Surrogate-model predictions

| compound | functional | remark | work of separation [J/m²] |
|---|---|---|---|
| Fm-3m Rh(111) on Pm-3m TiTc(111) | ML-predicted r²SCAN+rVV10 | - | 5 |
| Pnma NiSi(001) on P63/mmc Ti2InN(10-10) | ML-predicted r²SCAN+rVV10 | - | 2.2 |
| Ti (0001)/Ag₂BaSnSe₄ (001) junction | ML-predicted r²SCAN+rVV10 | this method failed a lab check: work of separation | 2.6 |
| R-3 TiNb3O6(10-11) on C2/m Zn2V2O7(021) | ML-predicted r²SCAN+rVV10 | - | 1.7 |
| Zn (0001)/CaO (110) | ML-predicted r²SCAN+rVV10 | this method failed a lab check: a work of adhesion's change between two substrates | 1.3 |
| RuB₂ (100)/Sr₂NI (0001) junction | ML-predicted r²SCAN+rVV10 | this method failed a lab check: work of separation | 0.4 |
| Pm-3m KTaO3(100) on Immm CsO(011) | ML-predicted r²SCAN+rVV10 | - | 0.3 |
| La (111)/LiF (001) | ML-predicted r²SCAN+rVV10 | this method failed a lab check: a work of adhesion's change between two substrates | 0.3 |